Learned estimates of DFT results (not first-principles results):

β-Ga2O3/β-Al1.25Ga0.75O3 on β-Al0.75In0.25GaO3(−201) by an ML model of a dielectric-dependent hybrid with spin–orbit coupling (remark: this method failed a lab check) => band offset VBM(β-Ga$_2$O$_3$) − VBM(β-Al$_{1.25}$Ga$_{0.75}$O$_3$) 0.28 eV
ytterbium trialuminide (I4/mmm, #139), (103) slab by ML-r2SCAN => E$_{surf}$ 1.17 J/m2
LaY(BH$_4$)$_6$ (Fm-3, #202) by ML-r2SCAN => estimated bandgap 4.99 eV
YRhAu (P6$_3$/mmc, #194), (11-28) slab by ML-r2SCAN => work function Φ 3.71 eV
HoHf$_6$Al$_6$ (Immm, #71) by ML-r2SCAN => E$_{form}$ -0.39 eV atom⁻¹
P42/mnm MgF2(110) on P21/m V2O5(001) by ML-r²SCAN+rVV10 with HSE06 band edges => band offset VBM(MgF$_2$) − VBM(V$_2$O$_5$) -0.88 eV
ZrTi$_2$Al$_5$ (I4/mmm, #139) by ML-r2SCAN => shear modulus G 85 GPa
largely disordered TcZr/amorphous HfO$_2$ stack, with 4.5 interfacial O atoms per nm² by ML-r2SCAN (remark: a learned potential made the glass; this method failed a lab check) => effective metal work function 3.76 eV
Sr5Te3 (Pc) by ML-r²SCAN+rVV10 => bulk elastic modulus 27.8 GPa
Ta$_3$Sb$_2$ (P4/mbm, #127) by ML-PBEsol with spin–orbit coupling => room-temperature resistivity 83 μΩ cm
RbAuS (P4$_2$/nmc, #137), (101) slab by ML-r2SCAN => E$_{surf}$ 0.25 J/m2
Hf$_2$ThN$_2$O$_3$ (P-1, #2) by ML-HSE06 => estimated bandgap 3.71 eV
In$_{0.1875}$Al$_{0.3125}$Ga$_{0.5}$As$_{0.375}$P$_{0.625}$–Sn$_{0.03125}$Si$_{0.96875}$ heterointerface, (001) orientation, at the in-plane lattice constant of Si by ML-HSE06 with spin–orbit coupling (remark: this method failed a lab check) => band offset CBM(Si$_{0.96875}$Sn$_{0.03125}$) − CBM(In$_{0.1875}$Al$_{0.3125}$Ga$_{0.5}$As$_{0.375}$P$_{0.625}$) -0.35 eV
ZnPt6B3 (P1, no. 1) by ML-r2SCAN => estimated bandgap 0.00 eV
amorphous SiO2/HfO2 with an oxide layer of 75% P and 25% Ti by ML-r2SCAN (remark: a learned potential made the glass; this method failed a lab check; the HfO2 is largely crystalline) => threshold-voltage change (ΔV$_{TH}$) -0.424 V
Ni$_3$MgN (Pm-3m, #221) by ML-r2SCAN => plasma energy ħω_p (r2SCAN) 3.51 eV
monolayer phosphorene on Nb2CS2 by ML-r²SCAN+rVV10 => rigid work of separation 0.33 J/m2
TaSi2 on ZnO(10-10) by ML-r²SCAN with HSE06 band edges (remark: this method failed a lab check) => electron Schottky barrier -0.16 eV
Fm-3m Co$_2$FeAl (110) grown on Fm-3m Cu (100), lattice match 3 by ML-r²SCAN+rVV10 (remark: this method failed a lab check) => interface separation energy 3.66 J/m2
KBaInP$_2$ (Pbcm, #57), missing phosphorus atom, at the chemical potential limit most favorable to the defect by ML-r²SCAN+rVV10 with HSE06 band edges (remark: further charges may be stable) => defect formation energy with E$_F$ halfway between the VBM and CBM 0.87 eV
CaLaZn$_4$Ge$_4$ (P4/mmm, #123), (100) slab by ML-r2SCAN => work function Φ 3.92 eV
β-In$_{0.5}$Al$_{1.5}$O$_3$–β-In$_{0.5}$Al$_{0.5}$GaO$_3$ heterointerface, (−201) orientation, at the in-plane lattice constant of β-Ga$_2$O$_3$ by an ML model of a dielectric-dependent hybrid with spin–orbit coupling (remark: this method failed a lab check) => band offset CBM(β-Al$_{0.5}$In$_{0.5}$GaO$_3$) − CBM(β-Al$_{1.5}$In$_{0.5}$O$_3$) -0.89 eV
Ti-terminated 211 MAX-type Ti$_2$AlC (0001) covered by Cu (001) by ML-r²SCAN+rVV10 (remark: this method failed a lab check) => work of interfacial separation per unit area 4.32 J/m2
Ba$_6$Fe(CN$_2$)$_2$N$_3$ (P2$_1$2$_1$2, #18) by ML-r2SCAN => estimated bandgap 0.46 eV